non-crystalline Co70B14Fe10Y6 | ML-r2SCAN (remark: a learned potential made the glass) | mass density ρm: 7.89 g/cm³
Te48Ge35S17 glass | ML-r2SCAN+rVV10 (remark: a learned potential made the glass) | mass density ρm: 4.86 g/cm³
In2O3–GeO2–SnO2 glass (42.9 mol% In2O3, 47.1 mol% GeO2, 10 mol% SnO2) | ML-r2SCAN+rVV10 (remark: a learned potential made the glass) | mass density ρm: 6.10 g/cm³
La0.56Hf0.26Si0.18O1.25N0.31 glass | ML-r2SCAN+rVV10 (remark: a learned potential made the glass) | mass density ρm: 6.59 g/cm³
ZrO2–Lu2O3 glass (82.4 mol% ZrO2, 17.6 mol% Lu2O3) | ML-r2SCAN+rVV10 (remark: a learned potential made the glass) | mass density ρm: 6.60 g/cm³
Se66Te28Ge6 glass | ML-r2SCAN+rVV10 (remark: a learned potential made the glass) | mass density ρm: 4.75 g/cm³
Al2O3-Sc2O3 glass (molar ratio 78:22) | ML-r2SCAN+rVV10 (remark: a learned potential made the glass) | mass density ρm: 3.29 g/cm³
amorphous Al60B40 oxynitride with 6% N | ML-r2SCAN+rVV10 (remark: a learned potential made the glass) | mass density ρm: 2.71 g/cm³
amorphous Zr53Nb26Bi21 oxide | ML-r2SCAN+rVV10 (remark: a learned potential made the glass) | mass density ρm: 5.96 g/cm³
Te45Sn27Ge16Se12 glass | ML-r2SCAN+rVV10 (remark: a learned potential made the glass) | mass density ρm: 5.68 g/cm³
amorphous Hf57La35Y8 oxynitride with 43% N | ML-r2SCAN+rVV10 (remark: a learned potential made the glass) | mass density ρm: 8.02 g/cm³
Se67Te27Ge6 glass | ML-r2SCAN+rVV10 (remark: a learned potential made the glass) | mass density ρm: 4.72 g/cm³